* a-GeO₂ deposited on 1L-MoTe₂: ML-r2SCAN with hybrid band edges (remark: a learned potential made the glass; this method failed a lab check) conduction-band offset ΔE_c (GeO₂ relative to MoTe₂) 0.13 eV